Estimates from a network trained on simulations for known or invented materials (not simulated directly):

With ML-r2SCAN with HSE06 band edges, we obtain for the NbPt2–c-BN (001) interface (remark: this method failed a lab check) an Ec − EF at the interface of 3.45 eV. With ML-r2SCAN with HSE06 band edges, we obtain for the HfRh3–6H-SiC (0001) interface (remark: this method failed a lab check) an Ec − EF at the interface of 1.22 eV. With ML-r2SCAN with HSE06 band edges, we obtain for the ScGe–BeTe (110) interface (remark: this method failed a lab check) an Ec − EF at the interface of 1.40 eV. With ML-r2SCAN with HSE06 band edges, we obtain for the Ta2Co–diamond (110) interface (remark: this method failed a lab check) an Ec − EF at the interface of 4.34 eV. With ML-r2SCAN with HSE06 band edges, we obtain for VCoSi on Si(111), with segregated B (remark: this method failed a lab check) an Ec − EF at the interface of 0.59 eV. Calculations on the Ta2Co–AlGaN2 (10-10) interface with ML-r2SCAN with HSE06 band edges (remark: this method failed a lab check) yield an Ec − EF at the interface of 1.49 eV. Calculations on the Hf5Sn3–CdZnTe2 (001) interface with ML-r2SCAN with HSE06 band edges (remark: this method failed a lab check) yield an Ec − EF at the interface of 0.63 eV. With ML-r2SCAN with HSE06 band edges, we obtain for the BaGe6–InAlAs2 (110) interface (remark: this method failed a lab check) an Ec − EF at the interface of 0.52 eV. Calculations on the NiSb2–3C-SiC (110) interface with ML-r2SCAN with HSE06 band edges (remark: this method failed a lab check) yield an Ec − EF at the interface of 0.65 eV. Calculations on the Au3Cu–c-BN (110) interface with ML-r2SCAN with HSE06 band edges (remark: this method failed a lab check) yield an Ec − EF at the interface of 2.47 eV. With ML-r2SCAN with HSE06 band edges, we obtain for the CuS2–InAlAs2 (001) interface (remark: this method failed a lab check) an Ec − EF at the interface of 0.56 eV. Calculations on the NbGa3–GaP (110) interface with ML-r2SCAN with HSE06 band edges (remark: this method failed a lab check) yield an Ec − EF at the interface of 1.19 eV.